Mg4In4Sn5 [I4/m] / ML-HSE06 / predicted band gap 0.00 eV
AgNbWO6 [No. 146] / ML-r²SCAN / static dielectric constant κ 46.1
In(101)/Y2Si2O7(110) stack / ML-r²SCAN+rVV10 with HSE06 band edges / Φ_Bn 2.24 eV
Sr4PS2Cl [No. 139] / ML-r²SCAN+rVV10 / bulk modulus K 46.0 GPa
V3Pt on diamond(110) / ML-r²SCAN with HSE06 band edges (remark: this method failed a lab check) / Φ_Bn 4.19 eV
Si0.53Mg0.41Ta0.06O1.62 glass / ML-HSE06 (remark: a learned potential made the glass) / predicted band gap (tail states included) 5.40 eV
Ti2InN(10-10)/LaP(100) stack / ML-r²SCAN+rVV10 with HSE06 band edges (remark: this method failed a lab check) / Φ_Bn -0.41 eV
NiV2Te2O10 [No. 2] / ML-r²SCAN (remark: without LO-TO splitting) / top zone-centre optical mode 891 cm^-1